The ML-estimated fusion temperature of In2Co3Se2 (R-3m) lies near 720 kelvin.

The ML-estimated total thermal conductivity of Pna21 Li8SiS6 lies near 2.48 W/(m K).

The ML-estimated Young's modulus of NIrSi lies near 290 gigapascals.

The ML-estimated band gap of Tl₁.₉₇Ag₀.₀₃TeS₃ lies near 1.39 eV.

The ML-estimated Debye temperature of HoMg₀.₀₁Cd₀.₉₉Ni₄ [F-43m] lies near 310 K.

The ML-estimated bulk modulus of K₂P₈Cu₃C₈O₈ lies near 17.5 GPa.

The ML-estimated Debye temperature of LuV₆In₆ lies near 370 K.

The ML-estimated linear thermal expansion coefficient of Mg₀.₈₆Li₀.₁₄ lies near 22 10⁻⁶ K⁻¹.

The ML-estimated total thermal conductivity of Cmcm AgBiSeCl₂ lies near 0.077 W/(m K).

The ML-estimated Debye temperature of Ti₂AlC₀.₂₂N₀.₇₈ lies near 680 K.

The ML-estimated band gap of Y₀.₃Ga₁.₇O₃ lies near 4.87 eV.

The ML-estimated enthalpy of formation of PrGdO₃ (Pnma) lies near -3.80 eV/atom.

The ML-estimated band gap of GaN₀.₆₉Sb₀.₃₁ lies near 1.28 eV.

The ML-estimated Debye temperature of NbRhBi₃ lies near 130 K.

The ML-estimated band gap of CaTiO₀.₈₂S₂.₁₈ lies near 1.12 eV.

The ML-estimated direct gap of R-3m AgIn0.9Sn0.1S2 lies near 2.79 electron-volts.